## C2/m NbAs2(001) on P4/nmm LaCuOS(001)
ML-r2SCAN+rVV10 results
remark: this method failed a lab check
work of separation per unit area: 2.04 J/m2

## TaIr₃(100)/Ca₃PN(100)
ML-r2SCAN+rVV10 results
remark: this method failed a lab check
work of separation per unit area: 2.60 J/m2